Estimates from a network trained on simulations (not simulated directly)

Q: What does ML-r2SCAN meta-GGA give for a (311̄)-oriented C1 Co1 Zr1 surface (No. 12)?
A: The WF is 3.82 eV.

Q: What does ML-r2SCAN meta-GGA give for a (001)-oriented Nb1 Rh1 Ta4 surface (No. 65)?
A: The WF is 4.49 eV.